largely disordered Nb3La/a-HfSiO4 gate stack / ML-DFT-r2SCAN (remark: a learned potential made the glass) / unrelaxed work of separation 2.65 J m-2
crystalline Re3Cr/a-ZrO2 gate stack, interfacial oxygen 4.5 nm⁻² / ML-DFT-r2SCAN (remark: a learned potential made the glass) / unrelaxed work of separation 2.51 J m-2
crystalline W3Ta/a-HfO2 gate stack, interfacial oxygen 4.5 nm⁻² / ML-DFT-r2SCAN (remark: a learned potential made the glass) / unrelaxed work of separation 3.35 J m-2
SbSr/a-Al2O3 gate stack / ML-DFT-r2SCAN (remark: a learned potential made the glass) / unrelaxed work of separation 1.51 J m-2
Pt3Co/a-ZrO2 gate stack / ML-DFT-r2SCAN (remark: a learned potential made the glass) / unrelaxed work of separation 1.64 J m-2
crystalline Ir3WN4/a-HfO2 gate stack / ML-DFT-r2SCAN (remark: a learned potential made the glass) / unrelaxed work of separation 1.86 J m-2
largely disordered BaMo/a-Al2O3 gate stack / ML-DFT-r2SCAN (remark: a learned potential made the glass) / unrelaxed work of separation 2.65 J m-2
crystalline N3TiC4 on amorphous HfO2 with 7 O/nm² between them / ML-DFT-r2SCAN (remark: a learned potential made the glass) / unrelaxed work of separation 3.50 J m-2